Surrogate-model predictions

Formula & Functional & Remark & Work of separation [J/m²] \\
\hline
anti-ThCr2Si2-type La₂BiO₂ (103) on top of tetragonal TiAl₃ (001) & ML-r2SCAN+rVV10 & - & 1.84 \\
antiperovskite Ti₃InN (111) on top of fcc Pt (111) & ML-r2SCAN+rVV10 & - & 5.38 \\
orthorhombic YGe (111) on top of rhombohedral PtTe (0001) & ML-r2SCAN+rVV10 & - & 1.05 \\
I41md NbP(001) on Cmcm Al2TiO5(011) & ML-r2SCAN+rVV10 & this method failed a lab check: work of separation & 1.39 \\
triclinic HfZrO₄ (001) [baddeleyite (001)] on top of rock-salt NaH (100) & ML-r2SCAN+rVV10 & - & 0.88 \\
cubic TmAu (111) on top of hexagonal NiSb (0001) & ML-r2SCAN+rVV10 & - & 2.94 \\
WC-type ZrTe (101̄0) on top of fcc Ni (100) & ML-r2SCAN+rVV10 & - & 2.04 \\
hexagonal Cd (101̄1) on top of hexagonal Pd₂Ge (112̄1) & ML-r2SCAN+rVV10 & - & 2.08 \\
hexagonal Sr (0001) on top of trigonal NiTe₂ (0001) & ML-r2SCAN+rVV10 & - & 1.48 \\
cubic PtP₂ (100) on top of orthorhombic CsPbBr₃ (010) & ML-r2SCAN+rVV10 & - & 0.6 \\
Pnma PtSi(100) on P63/mmc Mo2GaC(0001) & ML-r2SCAN+rVV10 & - & 4.26 \\
TiO₂ (001) (brookite structure) covered by Co (0001) & ML-r2SCAN+rVV10 & this method failed a lab check: a work of adhesion's change between two substrates & 1.56 \\
P6322 Ni3N(0001) on P21 Te2O5(001) & ML-r2SCAN+rVV10 & this method failed a lab check: work of separation & 1.54 \\
tetragonal TiGa₃ (101) on top of orthorhombic Pd₃Te₂ (021) & ML-r2SCAN+rVV10 & - & 2.47 \\
orthorhombic W₂C (101) on top of tetragonal Th₂N₂Te (101) & ML-r2SCAN+rVV10 & this method failed a lab check: work of separation & 2.45 \\
orthorhombic Pt₂Ge₃ (100) on top of tetragonal LaOCl (001) & ML-r2SCAN+rVV10 & this method failed a lab check: work of separation & 0.39 \\